Machine-learning estimates, not calculations

surrogate r2SCAN+rVV10 run on Tl(0001) on SrHfO3(001) (orthorhombic perovskite structure) (remark: this method failed a lab check: a work of adhesion's change between two substrates) finished: work of separation = 0.62 J/m²